compound, functional, unrelaxed work of separation [J/m²]
Ag(111)–1L GaSe interface, ML-r2SCAN+rVV10, 0.50
monolayer HfSe2 on Mo(111), ML-r2SCAN+rVV10, 1.67
Re(0001)–1L Bi2Te3 interface, ML-r2SCAN+rVV10, 1.71
CoSi2(110)–1L GaTe interface, ML-r2SCAN+rVV10, 0.65